Values estimated by a neural network for possibly hypothetical materials (not first-principles results):

Within ML-r2SCAN with spin–orbit coupling, LiZnCl3 (Cmc2_1) is found to have a bandgap (r2SCAN, SOC included) of 5.2 eV.